Estimated by a model fitted to DFT

| formula | functional | remark | interfacial work of separation [J/m^2] |
|---|---|---|---|
| Fm-3m Au(100) on R-3m Ti5Al2C3(0001) | ML-estimated r2SCAN+rVV10 | - | 4.37 |
| P-6m2 NbN(10-11) on Pm-3m FeNi3(110) | ML-estimated r2SCAN+rVV10 | - | 3.92 |
| FeSi(100) [P2_13]/RuSe2(100) [Pa-3] interface | ML-estimated r2SCAN+rVV10 | - | 2.71 |
| MnBi(10-10) [P6_3/mmc]/Ru2Si(010) [Pnma] interface | ML-estimated r2SCAN+rVV10 | - | 2.28 |
| P4mm PbTiO3(100) on P4/nmm ThOS(001) | ML-estimated r2SCAN+rVV10 | - | 1.04 |
| Y(0001)–Mg-terminated MgB2(0001) (aluminium diboride type) interface | ML-estimated r2SCAN+rVV10 | this method has passed no lab check, and failed one on pairs that react | 2.04 |
| P6222 NbSi2(10-10) on Pm-3m YAg(100) | ML-estimated r2SCAN+rVV10 | - | 3.4 |
| V6Si5(110) [Ibam]/TaO2(100) [P4_2/mnm] interface | ML-estimated r2SCAN+rVV10 | - | 2.12 |
| Pd3Te2(110) [Cmcm]/Si(111) [Fd-3m] interface | ML-estimated r2SCAN+rVV10 | this method failed a lab check: work of separation | 2.51 |
| HfIr3(111) [Pm-3m]/NdCd(110) [Pm-3m] interface | ML-estimated r2SCAN+rVV10 | - | 3.43 |
| AgAlSe2(101) [I-42d]/GeTe(110) [Fm-3m] interface | ML-estimated r2SCAN+rVV10 | - | 0.43 |
| SnO2(100) [P4_2/mnm]/Rb2Se(110) [Fm-3m] interface | ML-estimated r2SCAN+rVV10 | - | 0.8 |
| Fm-3m TaN(100) on Pm-3m SrMg(111) | ML-estimated r2SCAN+rVV10 | - | 1.82 |
| Fe(100) [Im-3m]/TaN(11-20) [P-62m] interface | ML-estimated r2SCAN+rVV10 | - | 3.26 |
| Fm-3m LaMg3(111) on Fd-3m LaMg2(100) | ML-estimated r2SCAN+rVV10 | - | 1.82 |
| Ni3Se2(01-12) [R32]/MgSiAs2(101) [I-42d] interface | ML-estimated r2SCAN+rVV10 | this method failed a lab check: work of separation | 1.04 |
| P63/mmc Ta4AlC3(0001) on P4/mmm MnPt(101) | ML-estimated r2SCAN+rVV10 | - | 4.37 |
| I41/a SrZnF4(101) on I41/a CaWO4(101) | ML-estimated r2SCAN+rVV10 | - | 1.57 |
| TiGa3(001) [I4/mmm]/ZrO2(100) [P4_2/nmc] interface | ML-estimated r2SCAN+rVV10 | this method failed a lab check: work of separation | 1.65 |
| In(101) [I4/mmm]/YGe(001) [Cmcm] interface | ML-estimated r2SCAN+rVV10 | - | 1.35 |
| CuTe(001) [Pmmn]/HoAs(100) [Fm-3m] interface | ML-estimated r2SCAN+rVV10 | - | 0.52 |
| Fm-3m LaSe(100) on Pm-3m YbHg(110) | ML-estimated r2SCAN+rVV10 | - | 1.23 |
| Zn(0001) on N-ended Ti3AlN(001) (antiperovskite structure) | ML-estimated r2SCAN+rVV10 | this method has passed no lab check, and failed one on pairs that react | 1.93 |
| LaS(100) [Fm-3m]/PdTe2(0001) [P-3m1] interface | ML-estimated r2SCAN+rVV10 | - | 1.38 |
| NbTe2(20-1) [C2/m]/TaB(010) [Cmcm] interface | ML-estimated r2SCAN+rVV10 | - | 2.49 |
| CaAg(001) [Cmcm]/WN(10-10) [P-6m2] interface | ML-estimated r2SCAN+rVV10 | - | 1.81 |
| MnIr(112) [P4/mmm]/YOF(0001) [R-3m] interface | ML-estimated r2SCAN+rVV10 | this method failed a lab check: work of separation | 0.63 |
| Ti8C5(0001) [R-3m]/IrSi(010) [Pnma] interface | ML-estimated r2SCAN+rVV10 | - | 4.96 |
| YSi2(10-10) [P6/mmm]/LaCd(111) [Pm-3m] interface | ML-estimated r2SCAN+rVV10 | - | 1.9 |
| Pm-3m ScPt(110) on R-3m Ti5Al2C3(0001) | ML-estimated r2SCAN+rVV10 | - | 3.44 |
| NiB(010) [Cmcm]/LaCu2(0001) [P6/mmm] interface | ML-estimated r2SCAN+rVV10 | - | 2.93 |
| NiSi(001) [Pnma]/Al2TiO5(010) [Cmcm] interface | ML-estimated r2SCAN+rVV10 | this method failed a lab check: work of separation | 1.12 |